Rough figures, taken from calculations and perturbed at random

crystal  system  functional  remark  result
wurtzite ZnO  Sn replacing a Zn atom beside Cl in place of one O atom  approximate HSE06  -  CBM-referenced depth of ε(+3/+1) 0.21 eV
β-Si3N4  C occupying one Si site with the N vacancy as its nearest neighbour  approximate HSE06  C_Si–v_N can rearrange into a lower defect  ε(-1/-2) measured down from the conduction band edge 2.01 eV
diamond  P substituting for C as a nearest neighbour of the N_C substitutional defect  approximate HSE06  -  +1/0 thermodynamic level below the CBM 1.69 eV